Estimates, from a fitted model

Columns: ML-estimated thermal conductivity [W/(m K)]; ML-estimated isotropic shear modulus [GPa]; ML-estimated bulk modulus [gigapascals]
CuRh0.8Sn1.2S4 1.88, 35.2, 90
Si3NiB6O16 8.0, 79, 130
Gd4Y6Zn3O18 2.38, 66, 140
SrMgSi3O8 2.31, 49.5, 90
Ba3Mo2S7 0.99, 22.8, 46
CsAlSb2F10 0.80, 14.5, 21
BeSnP2 19.3, 52, 80
AgY(WO4)2 1.93, 39.3, 120
SmVZn11 17.3, 52, 90
cubic Pt0.93Dy0.07S [Fm-3m, no. 225] 9.2, 34.6, 130
CuGeAs2 16.8, 27.4, 75
Cd2SiAs4 1.35, 23.4, 56
Mg2Sn0.13C0.87 7.8, 76, 80
BaAlInTe4 0.75, 14.3, 23
Sr4AlCo3O10 2.23, 52, 130
cubic EuCe2Se4 [I-43d, no. 220] 1.02, 30.3, 65
RbZnBi 1.87, 14.2, 25
Sn0.92Ge0.08Te 1.82, 20.2, 38
Ca1.01Ge1.01In0.01Ti0.784Si0.196O5 2.63, 54, 120
Er1.5Sm1.5Ga5O12 4.55, 77, 170
Nd3InSe6 0.85, 29.3, 66
KTa7SnO19 2.31, 39.6, 180
WO2F2 2.99, 30.3, 35
Cr1.02CuS4Sn0.98 1.29, 34.8, 78
SrAl1.982W0.018O4 3.04, 47.1, 90
Nb3.6Al0.4 12.8, 46.5, 180
Ba3SnSb2S8 0.63, 19.1, 35
Li2Yb2LuGaF14 2.13, 36.4, 73
Y6Zn2As2WO19 2.04, 59, 140
BaFMnPS3 1.29, 18.9, 36
Sr4Y2Mg3Si3O16 1.95, 64, 120
KIr(WO4)2 2.86, 34.7, 67